ML estimates for possibly hypothetical materials:

[an ML model of a dielectric-dependent hybrid+SOC] junction between β-AlGaO3 and β-(AlxGa1−x)2O3 (x = 0.375), coherently strained to (001)-oriented β-Al1.25In0.5Ga0.25O3 (remark: this method failed a lab check): conduction band offset ΔEc (positive if lower in β-AlGaO3) = -0.27 eV
[ML-r2SCAN] NdMnSi2 (space group Cmcm): elastic shear modulus = 68 GPa